Machine-learning estimates, not calculations

| formula | functional | remark | work of separation [J/m²] |
|---|---|---|---|
| V3B2(201) [P4/mbm] on a SrF2(110) [Fm-3m] substrate | estimated r2SCAN+rVV10 | this method failed a lab check: work of separation | 0.92 |
| Pd2B(110) [Pnnm] on a Gd2BiO2(001) [I4/mmm] substrate | estimated r2SCAN+rVV10 | - | 2.67 |
| TiTc(110) [Pm-3m] on a Te(10-10) [P3121] substrate | estimated r2SCAN+rVV10 | this method failed a lab check: work of separation | 2.87 |
| V8N(110) [P42/mnm] on a Sc2O2S(0001) [P63/mmc] substrate | estimated r2SCAN+rVV10 | this method failed a lab check: work of separation | 2.18 |